These calculated values have been blurred a little, so none is exact.

The change in electron Schottky barrier height that approximate r2SCAN (VASP, relaxed) assigns to wide sample 9 of an amorphous Ti$_{0.50}$(Si,Ge)0.50 contact on Si$_{0.5}$Ge$_{0.5}$ with Ga in place of Si at site 2 of atomic layer 1 (neighboring atoms: 1 Ti, 1 Ge and 3 Si) is about -0.05 eV.
The short answer is that the approximate r2SCAN (VASP, relaxed, force limit: 0.01, k points: 4, spin orbit: False) change in electron Schottky barrier height for substitutional Sn on Si site 1 (4 Si neighbors) in the film of the amorphous Ti$_{0.33}$Si$_{0.67}$/Si contact (sample 3) is about 0.15 eV.
The entry for Al substituting for Si in plane 3 (site 4, 4 Si neighbors) at the a-Co$_{0.50}$Si$_{0.50}$/Si interface, sample 3 records the approximate HSE06+SOC change in electron Schottky barrier height as about 0.58 eV.
Property: change in electron Schottky barrier height; system: substitutional Sn on Si site 22, coordinated by 8 Ti and 2 Si, on the film side of the interface between Si and amorphous Ti$_{0.50}$Si$_{0.50}$ (wide sample 4); approximate r2SCAN (VASP, relaxed, k points: 3, spin orbit: False) value: about 0.0 eV.
What does approximate HSE06+SOC give for the change in electron Schottky barrier height of Sn substituting for Si in plane 3 (site 1, 4 Si neighbors) at the a-Ti$_{0.50}$Si$_{0.50}$/Si interface, sample 7? -0.04 eV.
What does approximate r2SCAN (VASP, unrelaxed, k points: 6) give for the change in electron Schottky barrier height of the Si/amorphous Ti$_{0.50}$Si$_{0.50}$ interface (sample 11) with S in place of Si at site 3 of layer 1 (neighboring atoms: 6 Ti and 2 Si)? -0.03 eV.
What does approximate r2SCAN (VASP, relaxed) give for the change in electron Schottky barrier height of P-doped a-Ti$_{0.50}$(Si,Ge)0.50/Si$_{0.5}$Ge$_{0.5}$ contact sample 15 (dopant on Si site 1, plane 2, coordination: 2 Ge + 2 Si)? -0.27 eV.
In the case of the Si-site P impurity in the amorphous overlayer of Ti$_{0.50}$(Si,Ge)0.50/Si$_{0.5}$Ge$_{0.5}$ contact sample #15 (site #2, neighbors Ti ×1, Ge ×2, Si ×2), the change in electron Schottky barrier height from approximate HSE06+SOC is about -0.13 eV.
This section concerns the Si/amorphous Zr$_{0.50}$Si$_{0.50}$ interface (sample 3) with B in place of Si at site 2 of layer 1 (neighboring atoms: 1 Zr and 3 Si), whose change in electron Schottky barrier height in approximate HSE06+SOC is about 0.15 eV.
We consider P for Si in plane 4 (site 2, with 4 Si as neighbours) at a contact of amorphous Co0.50Si0.50 on Si, sample 2, for which the approximate r2SCAN (Ansatz, on VASP's structure) change in electron Schottky barrier height is about -0.75 eV.
